Re3Mo/amorphous ZrO2 interface
functional: ML-DFT (r2SCAN)
remark: a learned potential made the glass
unrelaxed interfacial separation energy per unit area: 2.98 J/m²

Ag2K4SiZn3(10-14) surface (R-3c)
functional: ML-RPBE
adsorption energy of atomic nitrogen at the GGA-RPBE level: 0.21 eV

amorphous Al53Si47 oxynitride with 39% N
functional: an ML model of a learned potential
specific mass: 2.84 g/cm³

Ba14Fe7O46Ru7Ti2V (C2/m)
functional: ML-r²SCAN+U and HSE06
εs: 34.9

H26C29N4O7 (P-1)
functional: ML-r²SCAN+rVV10
estimated electronic band gap: 2.02 eV

Cl14Fe2Pu2Zr (C2/m)
functional: ML-r²SCAN+U+rVV10
effective mass of holes: 33 m₀

R-3m Ge4As2Te7(0001) on R-3c Al6Ge5(10-11)
functional: ML-r²SCAN+rVV10 with HSE06 band edges
VBO (Ge4As2Te7 − Al6Ge5): 0.23 eV

Hf3La4O12 (P-1)
functional: ML-DFT (r2SCAN)
electron effective mass: 1.86 m₀

AsBe2Sb3Sn2 (C2)
functional: ML-evGW0
estimated electronic band gap: 0.80 eV

Ag3NbS2Se2 (Cmm2), fluorine substituting for selenium (F_Se)
functional: ML-hybrid DFT (HSE06)
remark: further charges may be stable
acceptor ionization energy (-/0): 1.87 eV

amorphous Zr0.9Sc0.1O1.95 in contact with InAs
functional: ML-r²SCAN with hybrid band edges
remark: a learned potential made the glass; this method failed a lab check
conduction band offset (Zr0.9Sc0.1O1.95 relative to InAs): 2.90 eV

Pd3Sn(110)/hexagonal MoTe2(0001)
functional: ML-r²SCAN+rVV10 with HSE06 band edges
remark: this method failed a lab check
Schottky barrier height for electrons: 0.44 eV